Output of a DFT surrogate.

[ML-r2SCAN+U] Ga2Mo4O9 (Cmc21): electron effective mass = 0.5 m_e
[ML-r2SCAN, quasi-harmonic to first order] rhombohedral DyAlCO (R-3m): mean linear thermal expansion at 300 K by r2SCAN = 7 10⁻⁶/K